ML estimates for possibly hypothetical materials (not calculations):

At the ML-r2SCAN+rVV10 with HSE06 band edges level, a Pnma BaCeO3(010)/P63/mmc TlInS2(0001) junction shows a valence-band edge of the film above that of the substrate of -1.6 eV.

According to ML-r2SCAN+rVV10 with HSE06 band edges, R-3m LaCuO2(11-20) on Fd-3m Gd2Ti2O7(100) (remark: 4f levels left out) has a valence-band edge of the film above that of the substrate of 1.6 eV.

At the ML-r2SCAN+rVV10 with HSE06 band edges level, a Fm-3m NaF(100)/Fd-3m B(110) junction shows a valence-band edge of the film above that of the substrate of -4.9 eV.

At the ML-r2SCAN+rVV10 with HSE06 band edges level, P4/mmm K2PtCl4(100) on Cmcm Ta3N5(001) shows a valence-band edge of the film above that of the substrate of -1.4 eV.

According to ML-r2SCAN+rVV10 with HSE06 band edges, a F-43m YNiBi(110)/Cmc21 Bi2GeO5(110) junction has a valence-band edge of the film above that of the substrate of 3.3 eV.

According to ML-r2SCAN+rVV10 with HSE06 band edges, a R-3c AlF3(01-12)/I-42m Ag2BaGeS4(100) junction has a valence-band edge of the film above that of the substrate of -6.5 eV.

At the ML-r2SCAN+rVV10 with HSE06 band edges level, a Pc Ag2ZnSiO4(010)/Pnma BaCu2S2(001) junction shows a valence-band edge of the film above that of the substrate of -1.4 eV.

At the ML-r2SCAN+rVV10 with HSE06 band edges level, F-43m ZnTe(110) on Pnma LaLuO3(001) shows a valence-band edge of the film above that of the substrate of 1.9 eV.

According to ML-r2SCAN+rVV10 with HSE06 band edges, an Ia-3 AgSbF6(100)/P-4m2 Si3Ge(112) [diamond structure (110)] junction has a valence-band edge of the film above that of the substrate of -2.7 eV.

At the ML-r2SCAN+rVV10 with HSE06 band edges level, a F-43m BeTe(110)/P42/mnm TiO2(100) junction shows a valence-band edge of the film above that of the substrate of 2.9 eV.

At the ML-r2SCAN+rVV10 with HSE06 band edges level, a P-4m2 InGaSb2(100) [zincblende (110)]/Fm-3m PbSe(110) junction shows a valence-band edge of the film above that of the substrate of 0.5 eV.

According to ML-r2SCAN+rVV10 with HSE06 band edges, a Fm-3m PbTe(110)/Pm-3m KMgH3(110) junction has a valence-band edge of the film above that of the substrate of 1.7 eV.

At the ML-r2SCAN+rVV10 with HSE06 band edges level, a P-3m1 La2O2S(0001)/P31c Si3N4(10-10) junction shows a valence-band edge of the film above that of the substrate of -0.7 eV.

According to ML-r2SCAN+rVV10 with HSE06 band edges, I41/a BaWO4(101) on I41/a HfGeO4(001) has a valence-band edge of the film above that of the substrate of 0.5 eV.

At the ML-r2SCAN+rVV10 with HSE06 band edges level, a Fm-3m NaF(100)/P63/mmc ScAl3C3(0001) junction shows a valence-band edge of the film above that of the substrate of -7.1 eV.

At the ML-r2SCAN+rVV10 with HSE06 band edges level, a P42/nmc ZrO2(100)/P-43m Cu3VSe4(110) junction shows a valence-band edge of the film above that of the substrate of -2.8 eV.

According to ML-r2SCAN+rVV10 with HSE06 band edges, a P-3m1 SrMg2Bi2(0001)/F-43m GaAs(110) junction has a valence-band edge of the film above that of the substrate of 0.8 eV.

At the ML-r2SCAN+rVV10 with HSE06 band edges level, an Aea2 Si2CN4(100)/P42/mnm SnO2(110) junction, coincidence cell 3 shows a valence-band edge of the film above that of the substrate of 1.5 eV.

At the ML-r2SCAN+rVV10 with HSE06 band edges level, an I4/mmm Ba2ZrS4(001)/P42/m PdS(110) junction shows a valence-band edge of the film above that of the substrate of -0.1 eV.

According to ML-r2SCAN+rVV10 with HSE06 band edges, a Fm-3m MgO(100)/C2/m Gd3BiO3(100) junction (remark: 4f levels left out) has a valence-band edge of the film above that of the substrate of -4.7 eV.

At the ML-r2SCAN+rVV10 with HSE06 band edges level, a P4/nmm SmSF(001)/I-42d CuInTe2(110) junction (remark: 4f levels left out) shows a valence-band edge of the film above that of the substrate of -2.0 eV.

At the ML-r2SCAN+rVV10 with HSE06 band edges level, F-43m InAs(110) on R-3m TlErS2(0001) (remark: 4f levels left out) shows a valence-band edge of the film above that of the substrate of -0.4 eV.

According to ML-r2SCAN+rVV10 with HSE06 band edges, an I-42d CuGaS2(101)/Pnma Ca2Si(100) junction has a valence-band edge of the film above that of the substrate of -1.3 eV.

At the ML-r2SCAN+rVV10 with HSE06 band edges level, a Fd-3m La2Zr2O7(110)/R-3m Sr3V2O8(01-12) junction shows a valence-band edge of the film above that of the substrate of 0.7 eV.